At the ML-r²SCAN level, FeCuInH₆ (C2) shows an E_form of 0.1 eV atom⁻¹.

At the ML-r2SCAN+rVV10 with HSE06 band edges level, N_S in SiSeS (R3m) (optimal growth conditions for forming the defect) (remark: further charges may be stable) shows a defect formation enthalpy with the Fermi energy at midgap of 2.4 eV.

At the ML-r2SCAN+rVV10 with HSE06 band edges level, a film of PaAs₂(001) on WS₂(0001) (remark: this method failed a lab check) shows an n-type barrier height of 0.8 eV.

At the ML-r²SCAN level, Ba₃Sn₄(BO₃)₃F₅ (Pmc2₁) shows a CBM effective mass of 1.0 mₑ.

At the ML-r²SCAN level, Sr₅BeAlSb₂P₃ (Cc) shows an ε∞ (r2SCAN) of 8.

According to ML-r2SCAN+rVV10, dilute B_C in C (P6₃/mmc) has a solution energy relative to the elemental solute of 1.0 eV.

At the ML-r²SCAN level, RbNi₄As₁₂ (Im3̄) shows an E_form of -0.2 eV atom⁻¹.

At the ML model of the study of a defect (r2SCAN+rVV10, against HSE06's band edges) level, interstitial H in Sc3TiRh4BiTe3 (P-43m) (remark: further charges may be stable) shows a defect formation energy for a midgap Fermi level, minimized over the allowed atomic chemical potentials of 1.7 eV.

According to ML-HSE06 on a learned potential's paths, Sr vacancy diffusion in Sr₂In₂O₅ (Ima2) (ion charge: 2, path: the easiest) has a migration barrier of 1.5 eV.

According to ML-r2SCAN+U, RaCr₂VO₆ (Cmcm) has an estimated band gap of 1.6 eV.

According to ML-HSE, CrTeO₆ (R3̄) has an ε∞ of 6.5.

At the ML-r²SCAN level, I in the Rh matrix (T = 600 K) shows an intergranular segregation free energy of -1.3 eV.

According to ML-HSE06+SOC, the junction between In₀.₈₇₅Ga₀.₁₂₅As and In₀.₀₆₂₅Al₀.₉₃₇₅As₀.₅Sb₀.₅, coherently strained to (001)-oriented InP (remark: this method failed a lab check) has a barrier height for holes going from In₀.₈₇₅Ga₀.₁₂₅As to In₀.₀₆₂₅Al₀.₉₃₇₅As₀.₅Sb₀.₅ of 0.1 eV.

At the ML-r²SCAN level, Sc2PSe (R-3m) shows a ρ(300 K) of 18 uOhm cm.

At the ML-RPBE level, a (001) slab of Mg₉NiAu₈Al₉ (I4̄m2) shows an adsorption energy of atomic hydrogen at the GGA-RPBE level of 0.0 eV.

According to ML-r2SCAN+rVV10, non-crystalline Si₀.₆₄Mg₀.₃₆O₁.₃N₀.₂₃ (remark: a learned potential made the glass) has a Young's modulus E of 106 GPa.